Estimates for ideal, clean interfaces

Crystal, Theory, Remark, Work of separation [J/m²]
Pm-3m TaIr3(100) on I4/mcm Ir3Si(101), ML-r²SCAN+rVV10, -, 5.91
orthorhombic CaZrO3 (010)/cubic LaAlO3 (110), ML-r²SCAN+rVV10, -, 2.08
orthorhombic AuSn4 (010)/delafossite PtCoO2 (11-20), ML-r²SCAN+rVV10, -, 1.91
fcc Au (110)/rhombohedral KPrTe2 (0001), ML-r²SCAN+rVV10, this method failed a lab check: work of separation, 0.53
Pm-3m LaCd(100) on P4/nmm PrOCl(001), ML-r²SCAN+rVV10, this method failed a lab check: work of separation, 0.9
cubic AuZn (110)/monoclinic In2Ge2O7 (010), ML-r²SCAN+rVV10, this method failed a lab check: work of separation, 1.87
bcc Li (100)/cubic BaSe (100), ML-r²SCAN+rVV10, this method failed a lab check: work of separation, 0.48
Ta (110)/CaSnO3 (001) stack, ML-r²SCAN+rVV10, this method failed a lab check: a work of adhesion's change between two substrates, 4.23
cubic LaPb3 (110)/TaN (10-10) (P-62m), ML-r²SCAN+rVV10, -, 2.51
P6222 TaGe2(0001) on I4/mmm Ba2ZrO4(001), ML-r²SCAN+rVV10, this method failed a lab check: work of separation, 1.25
cubic CoSi (111)/hexagonal Ti2GaC (0001), ML-r²SCAN+rVV10, -, 5.07
tetragonal Ni2B (110)/cubic Ni3Ge (110), ML-r²SCAN+rVV10, -, 5.31
cubic PdCu3 (110)/tetragonal Ba3SiO5 (110), ML-r²SCAN+rVV10, this method failed a lab check: work of separation, 1.31
hexagonal LaZn5 (10-10)/hexagonal Cr2AlC (10-10), ML-r²SCAN+rVV10, -, 2.1
Pm-3m VRh3(110) on R-3m Sb2Te3(0001), ML-r²SCAN+rVV10, this method failed a lab check: work of separation, 2.18
orthorhombic W2C (101)/cubic YPt3 (110), ML-r²SCAN+rVV10, -, 4.68
R-3c Ga2O3(01-12) on Pnma YAlO3(100), ML-r²SCAN+rVV10, -, 1.49
fcc Pd (100)/cubic TbHg (111), ML-r²SCAN+rVV10, -, 3.94
cementite-type Cr3C (010)/body-centered tetragonal In (101), ML-r²SCAN+rVV10, -, 3.25
cubic Ir3Ge7 (110)/monoclinic Ta2O5 (100), ML-r²SCAN+rVV10, this method failed a lab check: work of separation, 0.83
rhombohedral Y2C (10-14)/orthorhombic BaNb2O6 (010), ML-r²SCAN+rVV10, this method failed a lab check: work of separation, 1.64
orthorhombic LaCrO3 (110)/tetragonal La2Pd2O5 (110), ML-r²SCAN+rVV10, -, 1.9
fcc Pt (110)/hexagonal TaB2 (10-11), ML-r²SCAN+rVV10, -, 4.2
hexagonal NbN (10-10)/tetragonal Ca4Sb2O (001), ML-r²SCAN+rVV10, this method failed a lab check: work of separation, 0.97
tetragonal PtS (001)/vacancy-ordered double perovskite Cs2ZrCl6 (100), ML-r²SCAN+rVV10, -, 0.22
tetragonal WSi2 (110)/monoclinic Gd3BiO3 (001), ML-r²SCAN+rVV10, this method failed a lab check: work of separation, 1.6
foordite SnNb2O6 (001)/rhombohedral LiNbO3 (11-20), ML-r²SCAN+rVV10, -, 1.38
R-3m B13C2(01-12) on P63/mmc Pt2B(0001), ML-r²SCAN+rVV10, -, 4.24
tetragonal NbAs (001)/rock-salt InTe (100), ML-r²SCAN+rVV10, -, 2.61
body-centered tetragonal In (001)/orthorhombic Cu2SnTe3 (010), ML-r²SCAN+rVV10, -, 0.66
Ce (001)/CaCO3 (10−14) stack, ML-r²SCAN+rVV10, this method failed a lab check: a work of adhesion's change between two substrates, 0.81
Fm-3m MgSe(100) on Pm-3m BaZrO3(110), ML-r²SCAN+rVV10, -, 0.93